Calculated results with some random noise added

ordered Hf<sub>0.5</sub>Zr<sub>0.5</sub>O<sub>2</sub> (Pc), Y<sub>Hf</sub>–La<sub>Hf</sub> complex, ordered alloy by approximate HSE06 hybrid DFT → binding energy (positive if they attract) (La_Hf(-1) + Y_Hf(-1) → La_Hf–Y_Hf(-2)) -0.31 eV